Surrogate-model predictions

## diamond cubic Si, vacancy–Li defect pair (Vac_Si–Li_Si)
ML-HSE results
remark: shallow levels aren't counted
(+1/0) charge transition level above the VBM: 0.18 eV